Values estimated by a neural network for real and hypothetical materials (not calculations)

Ir6MgY (P4/mmm) by ML-r²SCAN -> plasma frequency 4.77 eV
Cl4MnNa (C2/c) by ML-r2SCAN+rVV10 -> modulus of rigidity (G) 10.3 GPa
SSe3Zn4 (R3m) by ML-HSE06 with spin-orbit coupling where it matters, averaged at 300 K, over all directions -> direction-averaged hole mass from HSE06 0.69 m₀
SiO2 covered by Sb3In by ML-r²SCAN (remark: a learned potential made the glass; this method failed a lab check) -> WF_eff 4.15 eV
CoCu7 (Fm-3m) by ML-r²SCAN -> modulus of rigidity (G) 61 GPa
Po2Sb2Se (R-3m) by ML-r2SCAN+rVV10 -> plasma frequency 1.64 eV
Al(111) bonded to rutile-type MgF2(110) by ML-r2SCAN+rVV10 with HSE06 band edges -> n-type SBH 2.19 eV
C9H13NO5 (P-1) by ML-r²SCAN -> modulus of rigidity (G) 6.6 GPa
EuHfS3 (Pnma), at 300 K by ML-r²SCAN -> phonon thermal conductivity of the isotopically pure crystal 2.30 W/m·K
In0.5625Ga0.4375As0.9375P0.0625/Ga0.1875In0.8125P interface on a (001) InP substrate by ML-HSE06+SOC (remark: this method failed a lab check) -> electron barrier from the first layer into the second layer 0.34 eV
In2NiSe4 (P-42m) by ML-r2SCAN+rVV10 -> m_h 1.55 m₀
Ba2MgN2 (C2/m) by ML-HSE06 -> estimated bandgap 1.08 eV